Machine-learning estimates, not calculations

ML-predicted r2SCAN+rVV10 run on Al₃Sc(111)/B-terminated AlB₂(0001) (aluminium diboride type) (remark: this method has passed no lab check, and failed one on pairs that react) finished: separation work = 3 J m⁻²
ML-predicted r2SCAN+rVV10 run on Fm-3m YB12(100) on P63/mmc Hf(0001) finished: ideal work of separation (W_sep) = 5.23 J m⁻²
ML-predicted r2SCAN+rVV10 run on Tl(0001)/Ta₂O₅(110) (B-type pentoxide type) (remark: this method failed a lab check: a work of adhesion's change between two substrates) finished: separation work = 0.67 J m⁻²
ML-predicted r2SCAN+rVV10 run on TaSi₂(0001) on SnO₂(100) (remark: this method failed a lab check: work of separation) finished: ideal work of separation (W_sep) = 2.51 J m⁻²
ML-predicted r2SCAN+rVV10 run on MnPt(001) on AgInS₂(101) (remark: this method failed a lab check: work of separation) finished: ideal work of separation (W_sep) = 2.18 J m⁻²
ML-predicted r2SCAN+rVV10 run on TbTe(100) on ZnSnSb₂(100) (remark: this method failed a lab check: work of separation) finished: ideal work of separation (W_sep) = 0.84 J m⁻²
ML-predicted r2SCAN+rVV10 run on CoSi₂(110) on IrO₂(110) finished: ideal work of separation (W_sep) = 3.11 J m⁻²
ML-predicted r2SCAN+rVV10 run on P-3m1 Ag2F(10-10) on Pmmn CuTe(001) finished: ideal work of separation (W_sep) = 0.65 J m⁻²
ML-predicted r2SCAN+rVV10 run on Sb₂Se₃(100) on NaBr(110) finished: ideal work of separation (W_sep) = 0.24 J m⁻²
ML-predicted r2SCAN+rVV10 run on R-3m RbTmS2(10-11) on Fm-3m NaF(100) finished: ideal work of separation (W_sep) = 0.23 J m⁻²
ML-predicted r2SCAN+rVV10 run on LuRh₂(100) on ScPt₃(110) finished: ideal work of separation (W_sep) = 4.37 J m⁻²
ML-predicted r2SCAN+rVV10 run on P42/n Hf3Ge(100) on C2/m CoGe(110) finished: ideal work of separation (W_sep) = 4.15 J m⁻²
ML-predicted r2SCAN+rVV10 run on ZrB₁₂(100) on InAs(100) (remark: this method failed a lab check: work of separation) finished: ideal work of separation (W_sep) = 1.61 J m⁻²
ML-predicted r2SCAN+rVV10 run on FeB(001) on GaAs(100) (remark: this method failed a lab check: work of separation) finished: ideal work of separation (W_sep) = 1.99 J m⁻²
ML-predicted r2SCAN+rVV10 run on HfGe₂(010) on PdCoO₂(01-12) finished: ideal work of separation (W_sep) = 2.97 J m⁻²
ML-predicted r2SCAN+rVV10 run on AuSn(10-10) on Zr₂Se(010) finished: ideal work of separation (W_sep) = 2.16 J m⁻²
ML-predicted r2SCAN+rVV10 run on Sr₂GeSe₄(100) on GaPO₄(10-10) finished: ideal work of separation (W_sep) = 0.77 J m⁻²
ML-predicted r2SCAN+rVV10 run on V₃B₄(110) on MoB(001) finished: ideal work of separation (W_sep) = 4.98 J m⁻²
ML-predicted r2SCAN+rVV10 run on LaOF(100) on LaInO₃(100) finished: ideal work of separation (W_sep) = 1.34 J m⁻²
ML-predicted r2SCAN+rVV10 run on Co₂MnGa(100) on monoclinic Al₂O₃(100) (remark: this method failed a lab check: work of separation) finished: ideal work of separation (W_sep) = 1.12 J m⁻²
ML-predicted r2SCAN+rVV10 run on Ti(0001) on K₂Se₃(100) (remark: this method failed a lab check: work of separation) finished: ideal work of separation (W_sep) = 3.19 J m⁻²
ML-predicted r2SCAN+rVV10 run on ScTe(10-13) on LiPd(0001) finished: ideal work of separation (W_sep) = 2.69 J m⁻²
ML-predicted r2SCAN+rVV10 run on XeF₃(10-1) on Bi₂Se₃(0001) finished: ideal work of separation (W_sep) = 0.15 J m⁻²
ML-predicted r2SCAN+rVV10 run on Pd₂B(110) on TaTe₄(100) finished: ideal work of separation (W_sep) = 1.15 J m⁻²
ML-predicted r2SCAN+rVV10 run on Co₂B(110) on RuAl(100) finished: ideal work of separation (W_sep) = 4.88 J m⁻²
ML-predicted r2SCAN+rVV10 run on Ca(001) on PtSi(210) (MnP structure) (remark: this method has passed no lab check, and failed one on pairs that react) finished: separation work = 2.58 J m⁻²
ML-predicted r2SCAN+rVV10 run on Ru₅Si₃(110) on Bi(0001) finished: ideal work of separation (W_sep) = 1.7 J m⁻²
ML-predicted r2SCAN+rVV10 run on RbTbSe₂(10-14) on SrMg₂Sb₂(0001) finished: ideal work of separation (W_sep) = 0.65 J m⁻²
ML-predicted r2SCAN+rVV10 run on Mg(10-11) on LaScO₃(100) (remark: this method failed a lab check: work of separation) finished: ideal work of separation (W_sep) = 1.03 J m⁻²
ML-predicted r2SCAN+rVV10 run on NiSb₂(101) on MnTe(10-10) (remark: this method failed a lab check: work of separation) finished: ideal work of separation (W_sep) = 0.69 J m⁻²
ML-predicted r2SCAN+rVV10 run on Cu₂SnTe₃(101) on Sm₂O₂S(0001) (remark: this method failed a lab check: work of separation) finished: ideal work of separation (W_sep) = 0.47 J m⁻²
ML-predicted r2SCAN+rVV10 run on PdHg(110) on Cu₃Ge(001) finished: ideal work of separation (W_sep) = 1.99 J m⁻²